{"formula": "K2SnSe2S", "sg": "C2/m", "xc": "ML-HSE06", "predicted direct band gap [eV]": 2.84}
{"formula": "BaSiN2", "sg": "#61", "xc": "ML-r2SCAN", "m_pol (holes) [m₀]": 4.1}
{"formula": "Pd-In-Zn compound Pd5InZn4", "sg": "#123", "xc": "ML-r2SCAN", "Poisson's ratio σ": 0.371}
{"formula": "SrGeN2", "sg": "#61", "case": "temp. 300 K", "xc": "ML-r2SCAN", "lattice component of thermal conductivity (κl) [W m⁻¹ K⁻¹]": 2.07}
{"formula": "cadmium fluoride CdF2", "sg": "#225", "case": "cadmium interstitial (Cd_i)", "xc": "ML-r2SCAN with HSE06 band edges", "remark": "further charges may be stable", "(0/1+) level's depth below the conduction band minimum [eV]": 0.25}
{"formula": "CaMg2Ti8O19", "sg": "P1", "xc": "ML-r2SCAN shifted to the HSE06 gap", "direct absorption onset at α = 1 μm⁻¹ [eV]": 4.64}
{"formula": "Ba2GaSbO6", "sg": "#14", "xc": "ML-r2SCAN+U shifted to the HSE06 gap", "RI at 589 nm": 2.07}
{"formula": "zinc gallium titanium oxide ZnGa2TiO6", "sg": "#24", "xc": "ML-r2SCAN and HSE06", "highest infrared intensity among the vibrational modes [km/mol]": 1576}